Machine-learning estimates for materials that may not exist (not calculations).

[ML-DFT (r2SCAN)] PtCr (Cmmm): volume magnetization μ0M = 0.002 T